Estimated by a model fitted to DFT

ML-predicted r2SCAN+rVV10 run on hexagonal LaCu2(10-11)/rhombohedral Sr2NBr(10-14) (remark: this method failed a lab check: work of separation) finished: work of separation = 1 J/m²
ML-predicted r2SCAN+rVV10 run on cubic KMgF3(100)/cubic BaS(100) finished: work of separation = 0.5 J/m²
ML-predicted r2SCAN+rVV10 run on cubic HgF2(110)/tetragonal BaO2(001) finished: work of separation = 0.98 J/m²
ML-predicted r2SCAN+rVV10 run on monoclinic LuNbO4(010)/orthorhombic Ag2BaSnS4(001) finished: work of separation = 0.47 J/m²
ML-predicted r2SCAN+rVV10 run on hexagonal Nb2GaC(0001)/face-centered cubic Pd(100) finished: work of separation = 5.53 J/m²
ML-predicted r2SCAN+rVV10 run on hexagonal WC(11-20)/cubic BaSnO3(100) (remark: this method failed a lab check: work of separation) finished: work of separation = 2.63 J/m²
ML-predicted r2SCAN+rVV10 run on cubic TaN(100)/cubic Mo3Ge(100) finished: work of separation = 3.38 J/m²
ML-predicted r2SCAN+rVV10 run on B1 HoS(100)/cubic LiCl(100) (remark: this method failed a lab check: work of separation) finished: work of separation = 0.51 J/m²
ML-predicted r2SCAN+rVV10 run on Li(110)/KTaO3(110) (cubic perovskite structure) (remark: this method failed a lab check: a work of adhesion's change between two substrates) finished: work of separation = 1.44 J/m²
ML-predicted r2SCAN+rVV10 run on hexagonal Sc2O2S(0001)/orthorhombic KAuO2(011) finished: work of separation = 0.73 J/m²
ML-predicted r2SCAN+rVV10 run on C2/m Ni3Sn4(100) on Fddd BaAu2P4(001) (remark: this method failed a lab check: work of separation) finished: work of separation = 2.21 J/m²
ML-predicted r2SCAN+rVV10 run on Fm-3m SrSe(100) on Im-3 CoSb3(110) finished: work of separation = 0.72 J/m²
ML-predicted r2SCAN+rVV10 run on Pmmn Cu3Ge(001) on P4/nmm WO3(001) (remark: this method failed a lab check: work of separation) finished: work of separation = 0.71 J/m²
ML-predicted r2SCAN+rVV10 run on Ti(0001) on N-ended Ta2N(11−21) (ε-Fe2N structure) (remark: this method has passed no lab check, and failed one on pairs that react) finished: work of separation = 4.47 J/m²
ML-predicted r2SCAN+rVV10 run on cubic CoSi(100)/CsCl-type VTc(100) finished: work of separation = 5.14 J/m²
ML-predicted r2SCAN+rVV10 run on R-3m Pt2Te3(0001) on Im-3m Na(100) finished: work of separation = 0.78 J/m²